Estimates for ideal, clean interfaces

formula  theory  work of separation W_sep [J/m²]
P63/mmc NbSe2(0001) on Pm-3m RuAl(100)  ML-r²SCAN+rVV10  2.8
bcc K(110)/hexagonal Pt₂Ge(101̄0) interface  ML-r²SCAN+rVV10  1.38